Formula & Space group & Functional & Remark & Result \\
\hline
MgS$_{0.1875}$Te$_{0.8125}$/Zn$_{0.1875}$Cd$_{0.8125}$Te heterojunction, pseudomorphic on CdTe(001) & - & ML-HSE06 + spin-orbit coupling & this method failed a lab check & valence band step from Zn$_{0.1875}$Cd$_{0.8125}$Te to MgS$_{0.1875}$Te$_{0.8125}$ -0.63 eV \\
Ba$_{0.5}$Pb$_{0.5}$Hf$_{0.5}$Ti$_{0.5}$O$_3$/BaHf$_{0.5}$Sn$_{0.5}$O$_3$ heterojunction, pseudomorphic on Ba$_{0.5}$Sr$_{0.5}$Hf$_{0.75}$Sn$_{0.25}$O$_3$(001) & - & an ML model of a dielectric-dependent hybrid + spin-orbit coupling & this method failed a lab check & conduction band step from Ba$_{0.5}$Pb$_{0.5}$Hf$_{0.5}$Ti$_{0.5}$O$_3$ to BaHf$_{0.5}$Sn$_{0.5}$O$_3$ 2.20 eV \\
Th3W4N12 & Amm2 & ML-r2SCAN meta-GGA & - & modulus of rigidity 98 GPa \\
ZrCuBr$_6$ & P2/c, #13 & ML-r2SCAN+rVV10 & - & incompressibility 15.4 GPa \\